# Values estimated by a neural network for known or invented materials (not calculations)

| compound | space group | system | method | result |
|---|---|---|---|---|
| SrLaAsTe | R3m | - | ML-r2SCAN+rVV10 | gap slope with pressure -49 meV/GPa |
| Mg$_{3}$P$_{3}$Zn$_{2}$B | P$\bar{6}$2m, hexagonal | - | ML-r²SCAN | interband ε2 (2 eV) 6.46 |
| LaBi3Ti3O12 | Pc | - | ML-r²SCAN | estimated least direct gap with spin-orbit coupling 2.86 eV |
| Mg3IrO6 | Ia-3 | - | ML-r2SCAN shifted to the HSE06 gap | Abbe number 4.95 |
| ScPdSb | F-43m | - | ML-r2SCAN + spin-orbit coupling | conduction spin splitting coefficient α 0.1806 eV Å |
| MnAl$_{2}$AsO$_{8}$ | Cmmm, orthorhombic | - | ML-r2SCAN+U | vibrational free energy (50 K) 85.2 meV/atom |
| Cd$_{2}$Ge$_{3}$O$_{8}$ | C2/m, monoclinic | temp. 300 K | ML-r²SCAN | tunnelling percent of conductivity 5.0 |
| IrPdAu | I4mm, tetragonal | - | ML-r²SCAN | least unscreened plasma energy over polarisations 4.75 eV |
| Rb$_{4}$SiSe$_{4}$ | Cc, monoclinic | - | ML-HSE06 | electronic polarisability 33.9 Å³ per formula unit |
| SrLa$_{2}$HfO$_{6}$ | R3, rhombohedral | - | ML-r²SCAN | estimated least direct gap 4.81 eV |
| Zn$_{2}$SnSe$_{2}$O$_{2}$ | P2$_{1}$, monoclinic | (101) face, from the bulk band edges | ML-r2SCAN+rVV10 | electron affinity 5.08 eV |
| C$_{14}$H$_{16}$CaN$_{2}$O$_{6}$S | C2/c, monoclinic | - | ML-r2SCAN+rVV10 | hydrostatic bulk modulus 19 GPa |
| La$_{2}$Pd$_{5}$Ga$_{4}$ | Fmmm, orthorhombic | - | ML-r²SCAN | absorption of a small sphere in water (700 to 1350 nm) 6.16 μm²/μm³ |
| NbSnNiCr | Pmmm, orthorhombic | - | ML-r²SCAN | wavelength (dip in reflectance) 495 nm |
| Tl2Pb3(CO3)3F2 | P63/mmc | - | ML-r2SCAN+rVV10 and r2SCAN | electron Frohlich coupling 4.1 |
| YNiZn | Pnma, orthorhombic | - | ML-r²SCAN | interband ε2 (5 eV) 5.06 |